Rough figures, taken from calculations and perturbed at random

{"formula": "monoclinic HfO2", "sg": "P21/c", "case": "nearest-neighbor pair of Mg on the Hf site and substitutional In on the Hf sublattice", "xc": "approximate HSE06", "remark": "the host may rearrange around In_Hf–Mg_Hf(+2); the host may rearrange around In_Hf(+1); the host may rearrange around Mg_Hf(+1)", "association energy for In_Hf(+1) + Mg_Hf(+1) → In_Hf–Mg_Hf(+2) [eV]": 0.48}
{"formula": "sapphire (Al2O3)", "case": "V_Al vacancy", "xc": "approximate HSE06", "remark": "v_Al can rearrange into a lower defect", "transition level above valence band (0/-1) [eV]": 1.61}
{"formula": "silicon", "case": "Zn_Si-Cr_i complex", "xc": "approximate HSE06", "ε(+1/0) referenced to the valence band edge [eV]": 0.39}
{"formula": "α-quartz SiO2", "sg": "P3221", "case": "interstitial O next to interstitial O", "xc": "approximate HSE06", "remark": "O_i–O_i(-3) is lower with its parts further apart; O_i–O_i(-3) may not be converged", "charge transition level (-2/-3) below the conduction band minimum [eV]": 0.78}
{"formula": "cubic Y2O3", "sg": "Ia-3", "case": "F on O's site next to F on O's site", "xc": "approximate HSE06", "+2/0 charge-state transition energy above the VBM [eV]": 4.84}
{"formula": "wurtzite AlN", "case": "Ge on Al's site next to Zn on Al's site", "xc": "approximate HSE06", "charge-neutral pair binding energy [eV]": 4.65}
{"formula": "fluorite CaF2", "case": "Li_Ca + V_Ca complex in the -3 charge state", "xc": "approximate HSE06", "remark": "The guest and the vacancy have formal charges of one sign, so they may repel, and be kept together only by the definition", "activation energy for migration (in all three dimensions) [eV]": 1.13}
{"formula": "β-Ga2O3", "case": "substitutional Cl on the O sublattice paired with Li at a Ga site", "xc": "approximate HSE06", "remark": "the host may rearrange around Cl_O–Li_Ga(+2)", "distance of the +2/+1 level below the conduction band [eV]": 3.66}